Estimated by a model fitted to DFT

ML-r²SCAN+rVV10 run on monoclinic ZrS₃ (001)/hexagonal GaN (112̄0) finished: interface separation energy = 0.35 J/m2
ML-r²SCAN+rVV10 run on orthorhombic TaNi₃ (010)/cubic HgPo (100) finished: interface separation energy = 3.16 J/m2
ML-r²SCAN+rVV10 run on monoclinic Pt₃Si (111̄)/orthorhombic Ag₂SO₄ (111) (remark: this method failed a lab check: work of separation) finished: interface separation energy = 1.38 J/m2
ML-r²SCAN+rVV10 run on monoclinic Ta₂Te₃ (201̄)/rhombohedral Mo₃Te₄ (011̄2) finished: interface separation energy = 0.29 J/m2
ML-r²SCAN+rVV10 run on hexagonal WC (101̄1)/orthorhombic Ti₆Ge₅ (010) finished: interface separation energy = 3.79 J/m2
ML-r²SCAN+rVV10 run on I4/mmm Gd2BiO2(001) on R-3m CuRhO2(10-14) (remark: this method failed a lab check: work of separation) finished: interface separation energy = 3.8 J/m2
ML-r²SCAN+rVV10 run on cubic Mo (100)/triclinic In₄Sn₃O₁₂ (011̄) (remark: this method failed a lab check: work of separation) finished: interface separation energy = 3.16 J/m2
ML-r²SCAN+rVV10 run on P21212 Pd7Se4(100) on I-4 ZnGa2S4(100) (remark: this method failed a lab check: work of separation) finished: interface separation energy = 1.23 J/m2
ML-r²SCAN+rVV10 run on tetragonal YB₄ (001)/rhombohedral GaF₃ (011̄2) (remark: this method failed a lab check: work of separation) finished: interface separation energy = 3.05 J/m2
ML-r²SCAN+rVV10 run on monoclinic TaS₃ (101̄)/cubic V (100) finished: interface separation energy = 3.47 J/m2
ML-r²SCAN+rVV10 run on hexagonal MoN (101̄1)/tetragonal TiAlN₂ (001) [rock salt (100)] finished: interface separation energy = 3.05 J/m2
ML-r²SCAN+rVV10 run on Zn (0001) coating on VSi₂ (0001) (remark: this method has passed no lab check, and failed one on pairs that react) finished: work of interfacial separation per unit area = 1.92 J/m2
ML-r²SCAN+rVV10 run on cubic Pt (110)/rhombohedral YOF (0001) (remark: this method failed a lab check: work of separation) finished: interface separation energy = 0.5 J/m2
ML-r²SCAN+rVV10 run on tetragonal TaMoN (001)/orthorhombic RuAs₂ (010) (remark: this method failed a lab check: work of separation) finished: interface separation energy = 1.55 J/m2
ML-r²SCAN+rVV10 run on cubic ZrW₂ (111)/cubic NiAl (111) finished: interface separation energy = 4.68 J/m2
ML-r²SCAN+rVV10 run on cubic Al (100)/monoclinic CoGe (001) finished: interface separation energy = 3.58 J/m2
ML-r²SCAN+rVV10 run on orthorhombic Ca₃GeO (121)/cubic CdTe (100) finished: interface separation energy = 1.05 J/m2
ML-r²SCAN+rVV10 run on cubic TmMg (100)/TiO₂ (112) (I4₁/amd) (remark: this method failed a lab check: work of separation) finished: interface separation energy = 2.95 J/m2
ML-r²SCAN+rVV10 run on tetragonal Co₂B (101)/tetragonal LuVO₄ (110) (remark: this method failed a lab check: work of separation) finished: interface separation energy = 1.16 J/m2
ML-r²SCAN+rVV10 run on Cmcm YGe3(010) on F-43m BP(100) (remark: this method failed a lab check: work of separation) finished: interface separation energy = 2.43 J/m2
ML-r²SCAN+rVV10 run on P42/mnm TaO2(110) on P4/nmm PrOCl(001) (remark: this method failed a lab check: work of separation) finished: interface separation energy = 0.55 J/m2
ML-r²SCAN+rVV10 run on tetragonal Ca₄P₂O (001)/tetragonal BAsO₄ (100) finished: interface separation energy = 1.18 J/m2
ML-r²SCAN+rVV10 run on P4/mmm BaNb7O9(001) on Fm-3m CdO(100) (remark: this method failed a lab check: work of separation) finished: interface separation energy = 1.46 J/m2
ML-r²SCAN+rVV10 run on hexagonal VB₂ (101̄2)/rhombohedral NiS (112̄0) finished: interface separation energy = 3.28 J/m2